{"compound": "NaLuGeSe3", "space_group": "P2_1/m, No. 11", "method": "ML-r²SCAN+rVV10", "distance to the next conduction band [eV]": 0.5}
{"compound": "HgCdS2", "space_group": "Cm", "method": "ML-r²SCAN", "distance to the next conduction band [eV]": 2.4}
{"compound": "C7H12F4O5", "space_group": "P2_1, No. 4", "method": "ML-r²SCAN+rVV10", "distance to the next conduction band [eV]": 0.0}
{"compound": "Ac2H4Se", "space_group": "R-3m, No. 166", "method": "ML-r²SCAN", "distance to the next conduction band [eV]": 0.6}
{"compound": "RbLi2ErCl6", "space_group": "P-4", "method": "ML-r²SCAN+rVV10", "distance to the next conduction band [eV]": 0.0}
{"compound": "barium radium tin oxide Ba9Ra6Sn5O25", "space_group": "P4/ncc, No. 130", "method": "ML-r²SCAN", "distance to the next conduction band [eV]": 0.4}
{"compound": "strontium aluminum hydride Sr2AlH5", "space_group": "I4mm, No. 107", "method": "ML-r²SCAN", "distance to the next conduction band [eV]": 1.5}
{"compound": "cesium silver magnesium fluoride Cs2AgMgF6", "space_group": "P4/mmm, No. 123", "method": "ML-r²SCAN", "distance to the next conduction band [eV]": 4.3}